Machine-learning estimates, not calculations

With surrogate HSE06, we obtain for the 1NN complex of the N_O substitutional defect with In at a site normally held by La in hexagonal La2O3 (remark: shallow levels aren't counted) a position of the +3/+2 level above the VBM of 1.84 eV. With ML-estimated HSE06, we obtain for the 1NN complex of a single Sc atom replacing Ce with one Cr atom in an interstitial position in fluorite CeO2 (remark: shallow levels aren't counted) a position of the +3/+2 level above the VBM of 1.64 eV.